According to ML-r²SCAN, F8 Pb2 Ti1 (C2/m, no. 12) has a valence-band hole effective mass of 1.8 m0.
According to ML-r²SCAN+U, Cs2 F6 Rb1 W1 (P2_1/m, no. 11) has a valence-band hole effective mass of 30 m0.
According to ML-r²SCAN+rVV10, As2 O11 Te3 (P-1, no. 2) has a valence-band hole effective mass of 2.7 m0.
At the ML-r²SCAN+U level, Ba1 Gd2 Mo2 O10 (P3m1, no. 156) shows a valence-band hole effective mass of 5 m0.
According to ML-r²SCAN, Zn6B8As4O17 (R3) has a valence-band hole effective mass of 1.5 m0.
According to ML-r²SCAN+U+rVV10, ScCrBr6 (P-31c) has a valence-band hole effective mass of 4 m0.
At the ML-r²SCAN level, F3 O3 Rb2 Sr1 Ta1 (R3m, no. 160) shows a valence-band hole effective mass of 5 m0.
According to ML-r²SCAN+rVV10, Cs3YAs2 (Ibam) has a valence-band hole effective mass of 0.7 m0.
At the ML-r²SCAN level, CsH2AsO4 (P21/c) shows a valence-band hole effective mass of 20 m0.
According to ML-r²SCAN, C4 Ca1 O12 Zn3 (R32, no. 155) has a valence-band hole effective mass of 3 m0.
At the ML-r²SCAN level, H6 O27 Rb2 Ru1 Sb8 Sr1 (P1, no. 1) shows a valence-band hole effective mass of 14 m0.
According to ML-r²SCAN+U, Ba2 Co1 O6 W1 (Fm-3m, no. 225) has a valence-band hole effective mass of 5 m0.
At the ML-r²SCAN level, O5 Sc2 Zn2 (Pnnm, no. 58) shows a valence-band hole effective mass of 1.7 m0.
According to ML-r²SCAN, Ag3Eu(CO3)3 (Ama2) has a valence-band hole effective mass of 4 m0.
At the ML-r²SCAN+rVV10 level, As1 Cl3 O1 (Cmcm, no. 63) shows a valence-band hole effective mass of 2.4 m0.
At the ML-r²SCAN+rVV10 level, K3 O6 Te2 Tl1 (P-3, no. 147) shows a valence-band hole effective mass of 1.8 m0.
At the ML-r²SCAN+U level, O16 V11 Zn1 (C222, no. 21) shows a valence-band hole effective mass of 9 m0.
According to ML-r²SCAN+U, Ga6 Gd3 Mo4 O24 Sc2 Y1 (P-1, no. 2) has a valence-band hole effective mass of 7 m0.
According to ML-r²SCAN+rVV10, YMnSiO5 (C2/c) has a valence-band hole effective mass of 4 m0.
At the ML-r²SCAN+rVV10 level, Cs1 S9 Sb4 Si1 (P2/c, no. 13) shows a valence-band hole effective mass of 2.5 m0.
At the ML-HSE06 with spin-orbit coupling where it matters, averaged at 300 K, over all directions level, As2 Cu2 Hf3 Na6 Se13 (P-1, no. 2) shows an avg. mh* at the HSE06 level of 1.2 m0.
According to ML-r²SCAN+rVV10, Ag1 Ba3 Nb1 S6 (R-3c, no. 167) has a valence-band hole effective mass of 1.6 m0.
According to ML-r²SCAN+rVV10, Ag4 Br3 Cl4 Nd1 (I-42m, no. 121) has a valence-band hole effective mass of 1.9 m0.
At the ML-r²SCAN+U level, F6 Mn1 Sr1 (Fm-3m, no. 225) shows a valence-band hole effective mass of 10 m0.